Al5ScN6 (C2/m), neutral aluminum vacancy defect (Vac_Al), Al-rich by ML-DFT-r2SCAN -> formation energy E_f 7.53 eV
Ca4La3ScAl8O24 (Pmn21) by ML-DFT-r2SCAN -> ΔHf -3.31 eV/atom
NaTaO3/K0.5Na0.5NbO3 heterojunction, pseudomorphic on Ba0.5Sr0.5TiO3(001) by an ML model of a dielectric-dependent hybrid+SOC (remark: this method failed a lab check) -> conduction band discontinuity ΔEc (positive if higher in K0.5Na0.5NbO3) -0.94 eV
Nd2O2Se (I4/mmm), Se vacancy, in the growth that favours it most by ML-r2SCAN with HSE06 band edges (remark: further charges may be stable) -> defect formation enthalpy with the Fermi energy at midgap -0.76 eV
P6/mmm YCo5(0001) on P-3m1 HfS2(0001) by ML-r2SCAN+rVV10 with HSE06 band edges (remark: this method failed a lab check) -> φBn 0.26 eV
NaRhS2 (P-3m1), sulfur vacancy defect (Vac_S) by ML-DFT-HSE06 (remark: further charges may be stable) -> charge-state transition level (+/0) referenced to the VBM 0.65 eV
BaO2(001)/CaO2(001) heterointerface by ML-r2SCAN+rVV10 with HSE06 band edges -> valence band discontinuity ΔEv (positive if higher in BaO2) 0.72 eV
NbZn(001) surface (Cmme) by ML-DFT-r2SCAN -> nitrogen adsorption energy calculated with the r²SCAN functional -0.30 eV
Pd6CuF (P4/mmm) by ML-DFT-r2SCAN -> K0 164 GPa
Ti2V2Mo5 (P1), neutral titanium vacancy defect (Va_Ti), Ti-rich by ML-DFT-r2SCAN -> formation energy E_f 3.20 eV
FeNb2F (C2) by ML-DFT-r2SCAN -> bare plasma frequency ωpl 1.98 eV
Al3GaO6 (Cmcm), oxygen vacancy hopping, ion charge: -2, path: the easiest by ML-r2SCAN on a learned potential's paths -> migration barrier 1.32 eV
CuZn(110) bonded to Na2O(110) by ML-r2SCAN+rVV10 (remark: this method failed a lab check) -> interfacial cleavage energy 1.13 J/m2
TaIn (P21) by ML-PBEsol+SOC -> room-temperature resistivity 50 uOhm cm
C14H4N4F6 (P-1) by ML-r2SCAN+rVV10 -> CBM effective mass 4.2 m0
BaCaIn2S5 (P3m1) by ML-DFT-r2SCAN -> predicted band-gap energy 1.07 eV
1L ZrS2/Cd(0001) interface by ML-r2SCAN+rVV10 -> work of separation without relaxation 0.59 J/m2
amorphous Al67Sb33 oxynitride with 27% N by ML-DFT-r2SCAN (remark: a learned potential made the glass) -> ΔE_form -2.12 eV/atom
Rh3Fe (Pmma), (011) surface by ML-DFT-r2SCAN -> work function φ 4.65 eV
glassy germanium-silicon-tellurium-sulfur (2 at.% Ge, 5 at.% Si, 78 at.% Te and 15 at.% S) by ML-r2SCAN with HSE06's shift (remark: a learned potential made the glass; this method failed a lab check) -> predicted optical band gap (Tauc) 0.59 eV
amorphous SiO2/HfO2 with an oxide layer of 75% Ga and 25% Bi by ML-DFT-r2SCAN (remark: a learned potential made the glass; this method failed a lab check; the HfO2 is largely crystalline) -> threshold voltage shift -0.164 V
MoB on an AlGaN2(0001) substrate by ML-DFT-r2SCAN -> specific interfacial energy 2.19 J/m2
La3Ge2B2Pd3Pt6 (P6/mmm), neutral Pt vacancy, Pt-rich by ML-DFT-r2SCAN -> formation energy E_f 1.16 eV
Nb(110) bonded to LiNbO3(11−20) by ML-r2SCAN+rVV10 with HSE06 band edges -> φBn 0.76 eV